Estimated by a model fitted to DFT

1. C in Fd-3m, Br on C's site next to interstitial Na: ML-estimated DFT-HSE06 (remark: shallow levels aren't counted) (−/2−) thermodynamic transition level above the valence band edge 5.28 eV
2. monoclinic indium gallium zinc oxide in P2/m, Sc_Zn–F_i complex, chemically ordered alloy: ML-DFT-HSE06 (remark: shallow levels aren't counted) (+/0) thermodynamic transition level above the valence band edge 0.52 eV
3. alpha-quartz silicon(IV) oxide in P3_221, K_Si–K_i complex: surrogate DFT-HSE06 (remark: shallow levels aren't counted) (+/0) thermodynamic transition level above the valence band edge 0.99 eV
4. tetragonal strontium titanium trioxide, Ga_Ti–Mo_Sr complex: estimated DFT-HSE06 (remark: shallow levels aren't counted) (4+/3+) thermodynamic transition level above the valence band edge 0.11 eV
5. HfO2 in Pca21, Ag on Hf's site next to Mo on Hf's site: ML-DFT-HSE06 (remark: shallow levels aren't counted) (6−/7−) thermodynamic transition level above the valence band edge 5.78 eV
6. α-quartz germanium(IV) oxide, defect pair of tungsten substituting for germanium and a vanadium interstitial: ML-predicted DFT-HSE06 (remark: shallow levels aren't counted) (+/0) thermodynamic transition level above the valence band edge 4.44 eV
7. monoclinic gallium sesquioxide, Ga_i–N_i complex: surrogate DFT-HSE06 (remark: shallow levels aren't counted) (4+/2+) thermodynamic transition level above the valence band edge 1.05 eV
8. rutile titanium(IV) oxide, La_Ti–Re_Ti complex: surrogate DFT-HSE06 (remark: shallow levels aren't counted) (3+/2+) thermodynamic transition level above the valence band edge 0.31 eV